Properties predicted by machine learning for materials that may not exist (not calculations):

[ML-r2SCAN shifted to the HSE06 gap] Ca7Cd(O2)8 [P1]: estimated onset above band gap = 0.132 eV
[ML-r2SCAN+U shifted to the HSE06 gap] zinc chromate [Pbcn]: estimated onset above band gap = 0.132 eV
[ML-r2SCAN+rVV10 shifted to the HSE06 gap] TlRbPb2Cl6 [R3]: estimated onset above band gap = 0.083 eV
[ML-r2SCAN+U shifted to the HSE06 gap] AgHfPb2F8 [Amm2]: estimated onset above band gap = 0.242 eV